Q: What does ML-r2SCAN+rVV10 give for Rb2Ca2US6 (C2/m)?
A: The hole mass is 2.5 m₀.